| compound | symmetry | method | estimated band gap [eV] |
|---|---|---|---|
| TiMnPt2Zn2 | P-3m1 | ML-r2SCAN | 0.00 |
| Ca4VInBi2F10 | R-3 | ML-PBEsol | 0.15 |
| CuGa2O4 | P42/nmc | ML-r2SCAN | 1.12 |
| ScTaC | Pmn21 | ML-r2SCAN | 0.00 |